crystal & symmetry & case & method & result \\
\hline
La2Zn7Ga & P-4m2 & (112) surface & ML-RPBE & nitrogen adsorption energy calculated with the RPBE functional -0.49 eV \\
(101̄0) hexagonal Se₂Ba₃ surface & P6₃/mmc, No. 194 & - & an ML model of the study of adsorption in HSE06 (starting from r²SCAN's structures) & E_ads(Cl) from HSE06 -3.00 eV \\
Ra5LuTiN5 & P4/nmm & (100) surface & an ML model of the study of adsorption in HSE06 (starting from r²SCAN's structures) & E_ads(H) from HSE06 -0.89 eV \\
(010) orthorhombic Dy₄Al₃Ge₃C₈ surface & Cmmm, No. 65 & - & an ML model of the study of adsorption in HSE06+D4 (starting from r²SCAN+rVV10's structures) & E_ads of CO (HSE06+D4) -1.44 eV \\
Ba4TeO5 & I4/m & (100) surface & ML-DFT-r2SCAN & adsorption energy of NH₃ calculated with the r²SCAN functional -0.76 eV \\
(010) monoclinic Ni₇Ge₂ surface & P2₁/m, No. 11 & - & ML-DFT-r2SCAN & adsorption energy of OH calculated with the r²SCAN functional -0.37 eV \\
(111̄) monoclinic HfNi₃Ge₂ surface & C2/m, No. 12 & - & an ML model of the study of adsorption in HSE06 (starting from r²SCAN's structures) & energy of adsorption of OH from the Heyd–Scuseria–Ernzerhof (HSE06) functional -1.47 eV \\
Ca3MnN3 & C2/m & (11-1) surface & ML-BEEF-vdW, on RPBE's structures & BEEF-vdW sulfur adsorption energy E_ads -2.25 eV \\
Sc4RhTe3 & I4/mmm & (100) surface & ML-DFT-r2SCAN & r²SCAN adsorption energy of S -2.50 eV \\
(001) monoclinic NiRuTaTe₂ surface & P2₁/m, No. 11 & - & ML-RPBE & RPBE-calculated adsorption energy E_ads for HCOO 0.14 eV \\
(0001) rhombohedral KZr₂MoC₂S₂ surface & R3̄m, No. 166 & - & an ML model of the study of adsorption in HSE06+D4 (starting from r²SCAN's structures) & E_ads(H) from HSE06+D4 0.28 eV \\
(216) tetragonal BaAu₆Sb₂ surface & P4/mmm, No. 123 & - & an ML model of the study of adsorption in HSE06+D4 (starting from r²SCAN's structures) & E_ads of NH₃ (HSE06+D4) -0.88 eV \\